Surrogate-model predictions

surrogate r2SCAN+rVV10 run on hexagonal close-packed Lu(0001) on cubic Cs2GeF6(110) (remark: this method failed a lab check: work of separation) finished: separation work = 0.85 J/m2
surrogate r2SCAN+rVV10 run on B2 NdZn(111) on cubic LaMg2(100) finished: separation work = 2.09 J/m2
surrogate r2SCAN+rVV10 run on pyrite-type PdAs2(100) on cubic Fe(110) finished: separation work = 2.76 J/m2
surrogate r2SCAN+rVV10 run on 1T-PtTe2(0001) on B1 LuN(100) (remark: this method failed a lab check: work of separation) finished: separation work = 0.84 J/m2
surrogate r2SCAN+rVV10 run on hexagonal Tc(0001) on monoclinic ZnV2O6(10-1) (remark: this method failed a lab check: work of separation) finished: separation work = 1.84 J/m2
surrogate r2SCAN+rVV10 run on F-43m ScPdSb(110) on P-4m2 InGaP2(100) [zincblende (110)] finished: separation work = 1.37 J/m2
surrogate r2SCAN+rVV10 run on orthorhombic LaRh(010) on orthorhombic ZnSb(100) (remark: this method failed a lab check: work of separation) finished: separation work = 1.56 J/m2
surrogate r2SCAN+rVV10 run on orthorhombic Ni2Si(101) on tetragonal MgSiAs2(110) (remark: this method failed a lab check: work of separation) finished: separation work = 2.08 J/m2
surrogate r2SCAN+rVV10 run on hexagonal Zr5Al3C(10-11) on cubic La(111) finished: separation work = 2.53 J/m2
surrogate r2SCAN+rVV10 run on A15 W(110) on cubic Cs2SnCl6(100) (remark: this method failed a lab check: work of separation) finished: separation work = 0.54 J/m2
surrogate r2SCAN+rVV10 run on Pm-3m MgAg(100) on I4/mmm Pt2Si(100) finished: separation work = 2.79 J/m2
surrogate r2SCAN+rVV10 run on face-centered cubic Rh(100) on body-centered cubic W(100) finished: separation work = 6.01 J/m2
surrogate r2SCAN+rVV10 run on body-centered cubic Mo(111) on trigonal Ti3O(0001) finished: separation work = 4.67 J/m2
surrogate r2SCAN+rVV10 run on Fm-3m Pb(111) on P6/mmm YCo5(10-10) finished: separation work = 2.6 J/m2
surrogate r2SCAN+rVV10 run on rock-salt NbN(100) on rhombohedral Bi2Te2S(0001) (remark: this method failed a lab check: work of separation) finished: separation work = 0.76 J/m2
surrogate r2SCAN+rVV10 run on cubic Pd16S7(110) on rhombohedral KSmS2(10-14) (remark: this method failed a lab check: work of separation) finished: separation work = 1.19 J/m2
surrogate r2SCAN+rVV10 run on P63/mmc MnBi(10-10) on P63/mcm Ti5Si3(10-10) finished: separation work = 2.36 J/m2
surrogate r2SCAN+rVV10 run on cubic Tl2PtCl6(100) on trigonal GaPO4(10-12) finished: separation work = 0.26 J/m2
surrogate r2SCAN+rVV10 run on B1 MgO(100) on cubic ScNiBi(110) finished: separation work = 0.75 J/m2
surrogate r2SCAN+rVV10 run on tetragonal FePt(001) on orthorhombic Ca2SnO4(101) (remark: this method failed a lab check: work of separation) finished: separation work = 1.39 J/m2
surrogate r2SCAN+rVV10 run on F-43m LiZnP(110) on I-42d CuBSe2(101) finished: separation work = 1.07 J/m2
surrogate r2SCAN+rVV10 run on tetragonal Mo3B2(100) on monoclinic Li3TaO4(001) (remark: this method failed a lab check: work of separation) finished: separation work = 2.02 J/m2
surrogate r2SCAN+rVV10 run on I4/mmm MoSi2(110) on P-3m1 Ti2O(0001) finished: separation work = 4.73 J/m2
surrogate r2SCAN+rVV10 run on Cd(0001)/Ta-ended tungsten carbide-structured TaN(10−11) interface (remark: this method has passed no lab check, and failed one on pairs that react) finished: ideal work of separation (W_sep) = 2.43 J/m2
surrogate r2SCAN+rVV10 run on body-centered cubic Mo(110) on orthorhombic RuP2(001) (remark: this method failed a lab check: work of separation) finished: separation work = 3.99 J/m2
surrogate r2SCAN+rVV10 run on Fm-3m Ca(110) on I4/mcm Co2B(110) finished: separation work = 3.35 J/m2
surrogate r2SCAN+rVV10 run on Mn5Si3-type Ti5Si3(10-10) on orthorhombic ZrSi(010) finished: separation work = 3.43 J/m2
surrogate r2SCAN+rVV10 run on rhombohedral SrCN2(01-12) on rhombohedral RbLuS2(0001) finished: separation work = 0.23 J/m2
surrogate r2SCAN+rVV10 run on Al3Sc(111)/CaWO4(112) interface (remark: this method failed a lab check: a work of adhesion's change between two substrates) finished: ideal work of separation (W_sep) = 0.87 J/m2
surrogate r2SCAN+rVV10 run on body-centered cubic V(110) on cubic ScPt3(110) finished: separation work = 5.32 J/m2
surrogate r2SCAN+rVV10 run on Pm-3n V3Si(100) on Pm-3m Ti3AlC(100) finished: separation work = 3.74 J/m2
surrogate r2SCAN+rVV10 run on trigonal Sm2O2S(0001) on TiO2(110) [P4_2/mnm] finished: separation work = 1.24 J/m2